K3YAc2O6 [C2/m] by ML-r²SCAN -> phonon band centre 220 cm⁻¹
MgAl32Fe7Pt14 [P4/mmm] by ML-r²SCAN -> elastic tensor component C66 75 GPa
Sr2MgSe3 [P-3m1] by ML-r²SCAN+rVV10 and r²SCAN -> mean longitudinal optical phonon energy 28 meV
Ca3WN4 [Pmn21] by ML-HSE -> estimated Eg^dir 4.0 eV
Nb5InMo5AsC2N2 [R3m] by ML-r²SCAN -> imaginary part of the interband dielectric function at 3 eV 21
RbAgSrI4 [I-4] by ML-HSE -> estimated energy gap including spin-orbit interaction 3.9 eV
Ba2DyAlS5 [Cmc21] by ML-r²SCAN+rVV10 -> F_vib(200 K) 13 meV per atom
MgSn2F6 [P-1] by ML-r²SCAN+rVV10 -> average speed of sound 2.2 km/s
La2Co12P7 [P-6] by ML-r²SCAN -> ρ0λ product 42 ×10⁻¹⁶ Ω m²
Cu12Te12IrRh2 [P42/mmc] by ML-r²SCAN -> total DOS at the Fermi energy 0.44 per eV per atom
CoOs2Au2Al4 [Pmm2] by ML-r²SCAN -> Pugh's ductility index (B/G) 2.2
CsSr4O3N2H4I [P-1] by ML-r²SCAN -> ionic dielectric constant 7